{"compound": "amorphous Ga–Ge–S (13 at.% Ga, 10 at.% Ge and 77 at.% S)", "method": "ML-r2SCAN+D3", "remark": "a learned potential made the glass", "formation energy E_f [eV atom⁻¹]": -0.23}
{"compound": "silver selenate", "space_group": "No. 70", "system": "(001) face, from the bulk band edges", "method": "ML-HSE06", "ionisation energy [eV]": 7.56}
{"compound": "NiAl2O4", "space_group": "I41/amd", "system": "(112) surface, from the bulk band edges", "method": "ML-r2SCAN+U", "ionisation energy [eV]": 6.16}
{"compound": "Zr2CuAs", "space_group": "No. 35", "method": "ML-r2SCAN", "ħω_p [eV]": 3.53}
{"compound": "SiCu on amorphous ZrO2 with 4.5 O/nm² between them", "method": "ML-r2SCAN", "remark": "a learned potential made the glass; this method failed a lab check", "effective gate work function φ_m,eff [eV]": 4.03}
{"compound": "LaNiSnAsO6", "space_group": "No. 62", "method": "ML-r2SCAN", "effective mass of holes [m0]": 2.70}
{"compound": "CsBa2SiO4F", "space_group": "No. 140", "method": "ML-G0W0 with spin-orbit coupling", "predicted E_gap [eV]": 7.06}
{"compound": "SrMg2Bi2(10-11) deposited on Ba4Sb2O(001)", "method": "ML-r2SCAN+rVV10 with HSE06 band edges", "valence-band edge of SrMg2Bi2 above that of Ba4Sb2O [eV]": 0.64}